{"compound": "Ca5AgNi2", "space_group": "I4/mcm", "method": "ML-DFT (r2SCAN)", "plasma energy [eV]": 2.57}